These calculated values have been blurred a little, so none is exact.

Modelling a RhSn2 contact to c-BN(110) (remark: this method failed its lab check) with approximate r2SCAN with HSE06 band edges, one finds that the Schottky barrier height for electrons is about 2.0 eV.
For O in an interfacial interstitial site of the Ge-on-Si(110) heterostructure (areal density 0.8 × 10¹⁴ cm⁻²), the segregation energy relative to bulk silicon at the approximate r2SCAN level of theory is about 0.0 eV.
For reference, the approximate HSE06 migration energy for two-dimensional diffusion in the (0 0 1) plane for interstitial vanadium diffusion in AlN (aluminium nitride) (2+ charge state, unpaired electrons: 3) (remark: r2SCAN's barrier changed by +0.47 eV from the smaller supercell to the larger, so it may not be converged in the cell's size) is 2.80 eV.
With exchange and correlation described by approximate HSE06, the pairing energy for Li_Zn¹⁻ + W_In³⁺ → (Li_Zn-W_In)²⁺ (positive means attraction) for the Li_Zn-W_In associate in InGaZnO4 (indium gallium zinc oxide) (P2/m, chemically ordered alloy) (remark: W_In(+3) may not be converged) is 1.2 eV.
With approximate r2SCAN+rVV10 with HSE06 band edges, the E_c(AlP) - E_c(Pr2O3) for F-43m AlP(111)A on P-3m1 Pr2O3(0001) (remark: 4f levels left out) is 0.1 eV.
We consider Hf_i migration in GaN (gallium mononitride) (4+ charge state) (remark: In r2SCAN a form with the displaced host atom further from the guest, or the host further rearranged, lies up to 0.2 eV below the lowest compact form), for which the approximate HSE06 migration energy for two-dimensional diffusion in the (0 0 1) plane is 1.86 eV.
